# Surrogate-model predictions (not calculations)

With ML-r2SCAN with HSE06 band edges, we obtain for V2B3 on Si(111) (remark: this method failed a lab check) a Schottky barrier to the conduction band of 0.57 eV.

With ML-r2SCAN with HSE06 band edges, we obtain for NbAu2 on BAs(001) (remark: this method failed a lab check) a Schottky barrier to the conduction band of 1.24 eV.